Surrogate-model predictions for real and hypothetical materials.

With ML-r²SCAN+rVV10, we obtain for C2/m Nb2Se(001) on Pm-3m SrTiO3(110), fit 2 (remark: this method failed a lab check) a separation work of 1.0 J/m^2. Calculations on the trinickel diselenide (10-11) [R32]/titanium diboride (10-12) [P6/mmm] interface with ML-r²SCAN+rVV10 (remark: this method failed a lab check) yield a separation work of 2.9 J/m^2. With ML-r²SCAN+rVV10, we obtain for the vanadium nitride (100) [Fm-3m]/ruthenium diantimonide (101) [Pnnm] interface (remark: this method failed a lab check) a separation work of 1.4 J/m^2. Calculations on the zinc antimonate (101) [P42/mnm]/zinc diarsenide (100) [P21/c] interface with ML-r²SCAN+rVV10 (remark: this method failed a lab check) yield a separation work of 1.1 J/m^2. Calculations on I4/mmm TiH2(112) on R-3m CaCN2(01-12) with ML-r²SCAN+rVV10 (remark: this method failed a lab check) yield a separation work of 0.9 J/m^2. Calculations on the titanium nitride (100) [Fm-3m]/BiAlO3(11-20) [R3c] interface with ML-r²SCAN+rVV10 (remark: this method failed a lab check) yield a separation work of 1.9 J/m^2. With ML-r²SCAN+rVV10, we obtain for the iron diphosphide (010) [Pnnm]/calcium oxide (100) [Fm-3m] interface (remark: this method failed a lab check) a separation work of 0.5 J/m^2. Calculations on the Bi4Se3(0001) [R-3m]/indium monosulfide (101) [Pnnm] interface with ML-r²SCAN+rVV10 (remark: this method failed a lab check) yield a separation work of 0.4 J/m^2.